# Values estimated by a neural network for known or invented materials (not simulated directly)

ML-r2SCAN gives tetragonal Al2 Co3 Zn1 (P4/mmm) a plasma frequency of 3.86 eV.
ML-r2SCAN predicts that Sr6Ti18Co15CuIr2 (R3m) has a plasma frequency of 1.79 eV.
ML-r2SCAN gives orthorhombic Pd2 Si2 Y1 (Cmcm) a plasma frequency of 4.69 eV.
ML-r²SCAN, from the Fermi surface predicts that Pt3Au (Pm-3m) has a mean plasma frequency of 6.93 eV.
ML-r2SCAN gives Hf6NiSb2 (P-62m) a plasma frequency of 3.43 eV.
ML-r2SCAN predicts that tetragonal Ge1 Pr1 Ti1 (P4/nmm) has a plasma frequency of 2.38 eV.
ML-r2SCAN gives ScCoPd4 (Fm-3m) a plasma frequency of 4.06 eV.
ML-r2SCAN predicts that orthorhombic La1 Nb2 O6 (Pnma) has a plasma frequency of 1.85 eV.
ML-r2SCAN gives cubic Pa1 Tc2 Zr1 (Fm-3m) a plasma frequency of 5.84 eV.
ML-r²SCAN+rVV10 predicts that Cs3Te3Pd2Pt (C2/m) has a plasma frequency of 2.11 eV.
ML-r2SCAN predicts that Zr3AgMo (Cmcm) has a plasma frequency of 3.18 eV.
ML-r2SCAN gives Rh3B (Cmcm) a plasma frequency of 4.76 eV.
ML-r2SCAN gives rhombohedral Mg5 N8 Zn3 (R-3m) a plasma frequency of 2.81 eV.
ML-r2SCAN gives orthorhombic Fe1 Ge2 Te2 (Cmmm) a plasma frequency of 2.57 eV.
ML-r2SCAN predicts that monoclinic Al1 Au6 Mg2 (C2/m) has a plasma frequency of 6.74 eV.
ML-r2SCAN predicts that tetragonal Co1 Mn1 Si2 Y1 (I-4m2) has a plasma frequency of 3.15 eV.